Rough figures, taken from calculations and perturbed at random

formula  space group  case  functional  remark  result
β-gallium oxide  C2/m, No. 12  Zn_Ga–V_O center  approximate HSE  -  binding energy (positive if they attract) (between neutral defects) 2.48 eV
monoclinic hafnium oxide  -  C_O–Ca_Hf center  approximate HSE  -  binding energy (positive if they attract) (C_O(-1) + Ca_Hf(-2) → C_O–Ca_Hf(-3)) -0.5 eV
α-alumina  -  La_Al–Cu_i center  approximate HSE  -  binding energy (positive if they attract) (La_Al(0) + Cu_i(+3) → La_Al–Cu_i(+3)) 0.58 eV
β-silicon nitride  P63/m, No. 176  H_i–H_i center  approximate HSE  -  binding energy (positive if they attract) (H_i(-1) + H_i(+1) → H_i–H_i(0)) 3.28 eV
monoclinic ZrO2  P21/c  N on O's site next to Sr on Zr's site  approximate HSE  -  binding energy (positive if they attract) (N_O(+4) + Sr_Zr(-1) → N_O–Sr_Zr(+3)) 2.3 eV
diamond cubic silicon  -  Ge_Si–V_Si center  approximate HSE  -  binding energy (positive if they attract) (Ge_Si(0) + v_Si(+2) → Ge_Si–v_Si(+2)) 0.8 eV
alpha-germanium  -  C_Ge–N_Ge center  approximate HSE  -  binding energy (positive if they attract) (C_Ge(0) + N_Ge(-1) + e⁻ → C_Ge–N_Ge(-2)) 0.6 eV
hafnon (hafnium silicate)  -  Al_Si–Al_Si center  approximate HSE  -  binding energy (positive if they attract) (between neutral defects) 0.55 eV
alpha-quartz SiO2  P3221  Ga on Si's site next to Hf on Si's site  approximate HSE  Ga_Si–Hf_Si(+1) has rearranged away from the named sites; the host may rearrange around Ga_Si–Hf_Si(+1)  binding energy (positive if they attract) (Ga_Si(+1) + Hf_Si(0) → Ga_Si–Hf_Si(+1)) 0.6 eV
α-quartz germanium dioxide  -  F_O–F_O center  approximate HSE  -  binding energy (positive if they attract) (between neutral defects) 2.54 eV
CaF2  Fm-3m  La on Ca's site next to Y on Ca's site  approximate HSE  the host may rearrange around La_Ca–Y_Ca(-1); the host may rearrange around Y_Ca(-1)  binding energy (positive if they attract) (La_Ca(0) + Y_Ca(-1) → La_Ca–Y_Ca(-1)) 1.16 eV
2H-tungsten diselenide  -  P_Se–Re_W center  approximate HSE  the donor level of Re_W is probably too deep  binding energy (positive if they attract) (P_Se(-1) + Re_W(+1) → P_Se–Re_W(0)) 0.5 eV
HZO (HfZrO4)  Pc, No. 7  Sr_Hf–Y_Zr center, an ordered alloy  approximate HSE  -  binding energy (positive if they attract) (Fermi level at mid-gap) -0.24 eV
3C-silicon carbide  -  B_C–H_i center  approximate HSE  -  binding energy (positive if they attract) (B_C(-1) + H_i(+1) → B_C–H_i(0)) 1.45 eV
bixbyite indium oxide  Ia-3, No. 206  W_In–V_In center  approximate HSE  the host may rearrange around W_In–v_In(+3)  binding energy (positive if they attract) (W_In(+3) + v_In(0) → W_In–v_In(+3)) 1.17 eV
zinc-blende ZnSe  F-43m  N on Se's site next to N on Se's site  approximate HSE  -  binding energy (positive if they attract) (N_Se(-1) + N_Se(-1) + 5 h⁺ → N_Se–N_Se(+3)) 3.7 eV
wurtzite gallium nitride  P63mc, No. 186  Al_Ga–Li_Ga center  approximate HSE  -  binding energy (positive if they attract) (Fermi level at mid-gap) 0.42 eV
cubic Y2O3  Ia-3  Ge on Y's site next to N on O's site  approximate HSE  -  binding energy (positive if they attract) (Ge_Y(+1) + N_O(-1) → Ge_Y–N_O(0)) 1.24 eV
IGZO (InGaZnO4)  P2/m, No. 10  N_O–N_O center, an ordered alloy  approximate HSE  N_O–N_O(+4) can rearrange into a lower defect; N_O–N_O(+4) may not be converged; N_O(+4) may not be converged  binding energy (positive if they attract) (N_O(0) + N_O(+4) → N_O–N_O(+4)) 3.52 eV